Estimated by a model fitted to DFT

- Ag2SeO4 (011) [Fddd]/SrN6 (011) [Fddd] interface: ML-predicted r2SCAN+rVV10 work of separation 0.78 J/m²
- LaZn (111) [Pm-3m]/LiPd (0001) [P-6m2] interface: ML-predicted r2SCAN+rVV10 work of separation 2.83 J/m²
- Ce (111) deposited on LiYF4 (101) (scheelite type): ML-predicted r2SCAN+rVV10 (remark: this method failed a lab check: a work of adhesion's change between two substrates) work of separation 0.74 J/m²
- Pd3Te2 (010) [Cmcm]/MgAu (110) [Pm-3m] interface: ML-predicted r2SCAN+rVV10 work of separation 1.87 J/m²
- La (111) deposited on SrO (110) (rock salt type): ML-predicted r2SCAN+rVV10 (remark: this method failed a lab check: a work of adhesion's change between two substrates) work of separation 1.63 J/m²
- Ga (001) [Cmce]/CuSbS2 (001) [Pnma] interface: ML-predicted r2SCAN+rVV10 (remark: this method failed a lab check: work of separation) work of separation 0.57 J/m²
- La (111) deposited on NiSi (111) (MnP type): ML-predicted r2SCAN+rVV10 (remark: this method has passed no lab check, and failed one on pairs that react) work of separation 3.02 J/m²
- PtSi (100) [Pnma]/WC (10-10) [P-6m2] interface: ML-predicted r2SCAN+rVV10 work of separation 2.98 J/m²
- W (100) [Im-3m]/NaLuS2 (10-14) [R-3m] interface: ML-predicted r2SCAN+rVV10 (remark: this method failed a lab check: work of separation) work of separation 1.57 J/m²
- PbI2 (0001) [P63mc]/FeGa3 (111) [P42/mnm] interface: ML-predicted r2SCAN+rVV10 work of separation 0.43 J/m²
- BeS (100) [F-43m]/BaSnF6 (01-12) [R-3] interface: ML-predicted r2SCAN+rVV10 work of separation 1.01 J/m²
- Fm-3m Mg2Sn(111) on I-42m Cu2CdGeSe4(001): ML-predicted r2SCAN+rVV10 work of separation 0.75 J/m²